ML-DFT-r2SCAN predicts that Y8PtPd3 (P6/mmm) has an absorption of a small sphere in water (400 to 700 nm) of 23 μm²/μm³.

ML-DFT-r2SCAN gives intermetallic Sc3In6Ga23Ir4 (No. 71) an absorption of a small sphere in water (400 to 700 nm) of 10 μm²/μm³.

ML-DFT-r2SCAN predicts that strontium magnesium indium nitride (Sr3MgIn3N) (No. 221) has an absorption of a small sphere in water (400 to 700 nm) of 23 μm²/μm³.

ML-DFT-r2SCAN predicts that Sc3Mn5GeW6C9 (No. 146) has an absorption of a small sphere in water (400 to 700 nm) of 13 μm²/μm³.

ML-r2SCAN+rVV10 gives cerium platinum selenide (Ce4PtSe3) (No. 139) an absorption of a small sphere in water (400 to 700 nm) of 20 μm²/μm³.

ML-DFT-r2SCAN gives CaZnCuAl (Pmmm) an absorption of a small sphere in water (400 to 700 nm) of 20 μm²/μm³.

ML-DFT-r2SCAN gives Y8Sc4Al29Ru15Rh8 (No. 139) an absorption of a small sphere in water (400 to 700 nm) of 16 μm²/μm³.

ML-DFT-r2SCAN gives intermetallic Sr2HfAl (No. 38) an absorption of a small sphere in water (400 to 700 nm) of 27 μm²/μm³.

ML-DFT-r2SCAN predicts that Ce3ZnS6 (C2/c) has an absorption of a small sphere in water (400 to 700 nm) of 2.8 μm²/μm³.

ML-DFT-r2SCAN predicts that intermetallic ScAg7Pt5 (No. 44) has an absorption of a small sphere in water (400 to 700 nm) of 18 μm²/μm³.

ML-DFT-r2SCAN gives La6FeNi4Ag3 (P-3m1) an absorption of a small sphere in water (400 to 700 nm) of 18 μm²/μm³.

ML-DFT-r2SCAN predicts that strontium silver gallium silicide (Sr2Ag3Ga4Si) (No. 115) has an absorption of a small sphere in water (400 to 700 nm) of 21 μm²/μm³.

ML-DFT-r2SCAN predicts that yttrium copper gallium germanide (Y2Cu4Ga3Ge) (No. 215) has an absorption of a small sphere in water (400 to 700 nm) of 21 μm²/μm³.

ML-DFT-r2SCAN gives AgCuGa6 (R-3m) an absorption of a small sphere in water (400 to 700 nm) of 6.0 μm²/μm³.

ML-DFT-r2SCAN gives Lu4SiAs (P4/mcc) an absorption of a small sphere in water (400 to 700 nm) of 16 μm²/μm³.

ML-DFT-r2SCAN predicts that YMn2Al10 (Cmcm) has an absorption of a small sphere in water (400 to 700 nm) of 10 μm²/μm³.

ML-DFT-r2SCAN predicts that intermetallic Ca3Ga5 (No. 63) has an absorption of a small sphere in water (400 to 700 nm) of 12 μm²/μm³.

ML-DFT-r2SCAN predicts that intermetallic Rh4Ru7Mg6 (No. 229) has an absorption of a small sphere in water (400 to 700 nm) of 12 μm²/μm³.

ML-DFT-r2SCAN gives Ba10Ca8GeSbAu5 (No. 123) an absorption of a small sphere in water (400 to 700 nm) of 37 μm²/μm³.

ML-DFT-r2SCAN gives zirconium tungsten carbide (Zr2WC) (No. 63) an absorption of a small sphere in water (400 to 700 nm) of 13 μm²/μm³.

ML-DFT-r2SCAN gives ZnIr2Ga3 (Cmmm) an absorption of a small sphere in water (400 to 700 nm) of 21 μm²/μm³.

ML-DFT-r2SCAN predicts that calcium copper silicide (Ca3Cu4Si2) (No. 12) has an absorption of a small sphere in water (400 to 700 nm) of 27 μm²/μm³.

ML-DFT-r2SCAN predicts that intermetallic Y3Zn3Cu2Rh3 (No. 18) has an absorption of a small sphere in water (400 to 700 nm) of 16 μm²/μm³.

ML-DFT-r2SCAN gives intermetallic Cu6Au (No. 166) an absorption of a small sphere in water (400 to 700 nm) of 28 μm²/μm³.

ML-DFT-r2SCAN predicts that calcium titanium niobium carbide (Ca2TiNbC4) (No. 10) has an absorption of a small sphere in water (400 to 700 nm) of 18 μm²/μm³.

ML-DFT-r2SCAN predicts that Ag3PdAl3Sn2 (P-62m) has an absorption of a small sphere in water (400 to 700 nm) of 10 μm²/μm³.

ML-DFT-r2SCAN gives platinum indium boride (Pt2InB) (No. 5) an absorption of a small sphere in water (400 to 700 nm) of 13 μm²/μm³.

ML-DFT-r2SCAN gives intermetallic ZrAg8Zn4 (No. 139) an absorption of a small sphere in water (400 to 700 nm) of 21 μm²/μm³.

ML-DFT-r2SCAN gives nickel sulfide (Ni4S) (No. 43) an absorption of a small sphere in water (400 to 700 nm) of 17 μm²/μm³.

ML-DFT-r2SCAN gives intermetallic Ca2Pd2Be (No. 15) an absorption of a small sphere in water (400 to 700 nm) of 31 μm²/μm³.

ML-DFT-r2SCAN predicts that intermetallic Pd2CuAu2 (No. 12) has an absorption of a small sphere in water (400 to 700 nm) of 20 μm²/μm³.

ML-DFT-r2SCAN predicts that Y2Cu4InGa3 (P-4m2) has an absorption of a small sphere in water (400 to 700 nm) of 24 μm²/μm³.